According to ML-r²SCAN, averaged at 300 K, over all directions, Al2Br4Cu4InNiS4 (#14) has a mean hole mass of 3.18 mₑ. At the ML-r²SCAN+rVV10 level, Ca2ZrO4 (Pbam) shows a hole mass of 2.49 m_e.